crystal, symmetry, theory, incompressibility [GPa]
Lu₂Fe₆SiGe₆, #38, ML-r²SCAN, 116
Ba₄OF₆, #137, ML-r²SCAN, 55
Ca₂Pb₂TiC₃O₂, #13, ML-r²SCAN, 71
TaCuHf₂, #123, ML-r²SCAN, 140
Ta₃Sn₂SiC, #227, ML-PBEsol, 165
CaMnO(SeO3), C2, ML-r2SCAN+U, 60
OsPdAl₂, #123, ML-r²SCAN, 213
Zr₄CuP, #124, ML-r²SCAN, 125